{"compound": "Si2CN4(100) [Aea2] contacted by iron palladium (001) [P4/mmm]", "method": "ML-r2SCAN+rVV10 with HSE06 band edges", "remark": "this method failed a lab check", "Schottky barrier to the conduction band [eV]": 2.96}